{"compound": "rhombohedral NaScS2", "space_group": "R-3m, no. 166", "system": "T = 300 K", "method": "ML-DFT-r2SCAN", "isotopically pure κ_ph [W m⁻¹ K⁻¹]": 5.8}
{"compound": "AlPt on amorphous SiO2", "method": "ML-DFT-r2SCAN", "remark": "a learned potential made the glass", "unrelaxed work of adhesion [J/m^2]": 0.71}